Predictions of a model fitted to DFT (not calculations).

When orthorhombic PbTiI6 (space group No. 19) is calculated with ML-r²SCAN, the B0 is 8 GPa.
When amorphous P41Ni30Zr29 oxide is calculated with ML-r2SCAN+rVV10 (remark: a learned potential made the glass), the density ρ is 3.9 g/cm3.
When Al_{Be} in tetragonal Cd4BeS5 (space group No. 82) is calculated with ML-r2SCAN with HSE06 band edges (remark: further charges may be stable), the (+1/0) defect level above the top of the valence band is 2.6 eV.
When the CoGa3/germanium(111) interface is calculated with ML-r2SCAN with HSE06 band edges (remark: this method failed a lab check), the Ec − EF at the interface is 0.6 eV.
We ran ML-HSE on Zr_{Y} in orthorhombic Y2TiO5 (space group No. 62) (remark: further charges may be stable) and found that its (+1/0) defect level above the top of the valence band is 4.4 eV.
We ran ML-HSE06 on a learned potential's paths on B migration by the vacancy mechanism in GaB3P4 (space group P-43m) (charge: 3, path: the easiest) and found that its barrier height for migration is 3.2 eV.
When the interface between thallium(0001) and orthorhombic perovskite-type yttrium orthoaluminate (100) is calculated with ML-r2SCAN+rVV10 with HSE06 band edges, the Ec − EF at the interface is 3.0 eV.
We ran ML-r2SCAN, quasi-harmonic to first order on orthorhombic Zn4RuRh (space group No. 65) and found that its average linear CTE at 300 K (r2SCAN) is 12 ppm/°C.
We ran ML-r2SCAN+rVV10 on AgZnInS3 (space group Cm) and found that its effective mass of electrons is 0.17 mₑ.
We ran ML-r²SCAN on the (010) surface plane of orthorhombic RbCrSb2Se5 (space group No. 55) (from the bulk band edges) and found that its ionization potential is 4.5 eV.
When a dimolybdenum nitride (001) (I4_1/amd)/thorium monoselenide (100) (Fm-3m) stack is calculated with ML-r2SCAN+rVV10 (remark: this method failed a lab check), the separation work is 2.1 J m⁻².
We ran ML-r2SCAN+rVV10 with HSE06 band edges on a potassium zinc fluoride (100) (Pm-3m)/aluminum nitride (11-20) (P6_3mc) stack and found that its valence band offset (KZnF3 relative to AlN) is -2.6 eV.